All results below come from a machine-learned surrogate that estimates what the named method would give; none is a calculation or measurement. Some random noise has been added.

Q: What is the ML-predicted HSE06 pair dissociation energy (energy needed to split the neutral pair into isolated neutral defects) for an interstitial Co atom paired with a vacancy on the La sublattice at nearest-neighbour distance in hexagonal La2O3? A: 5.68 eV.
The ML-predicted HSE06 functional places the neutral-pair binding energy for one Al atom in an interstitial position immediately neighbouring Zn at an interstitial site in bulk 2H-WS2 at 0.8 eV.
In this work, the pair binding strength (energy by which the neutral pair lies below its separate neutral constituents) for the nearest-neighbour pair of one Ag atom in place of a host Zr atom and the V_Hf defect in Hf0.5Zr0.5O2 in hafnia's polar orthorhombic form, with Hf and Zr in alternate (001) planes at the ML-predicted HSE06 level is 1.3 eV.
With the ML-predicted HSE06 functional, the pairing energy (isolated neutral defects minus neutral pair, positive if bound) for Ta on the Ti sublattice with Br occupying one O site as its nearest neighbour in TiO2 (I41/amd) works out to 0.4 eV.
Question: For Bi at a site normally held by Ce and the Mo_i defect on neighbouring sites in fluorite CeO2 (remark: all defects neutral), what is the pair binding energy in ML-predicted HSE06? Answer: 0.9 eV.
In the case of one Ge atom in place of a host In atom and a vacant In site in adjacent positions in the InP lattice (remark: all defects neutral), the binding energy from ML-predicted HSE06 is 1.2 eV.
[ML-predicted HSE06] The defect-defect binding energy for the Mn_i defect as a nearest neighbour of F occupying one O site in hafnon, HfSiO4 (remark: all defects neutral) is -0.1 eV.
For Ta at an interstitial site next to Se on the As sublattice in AlAs (F-43m), the pair binding energy (energy of the isolated neutral defects minus that of the neutral pair) at the ML-predicted HSE06 level of theory is 0.2 eV.
Estimated pairwise binding energy for bulk 2H-WS2 with Sn occupying one W site sitting right next to a single N interstitial (remark: all defects neutral) (ML-predicted HSE06): -0.12 eV.
If you need the pairing energy (isolated neutral defects minus neutral pair, positive if bound) for a complex of one N atom in an interstitial position and substitutional Si on the O site at nearest-neighbour separation in hexagonal La2O3, ML-predicted HSE06 gives 4.5 eV.
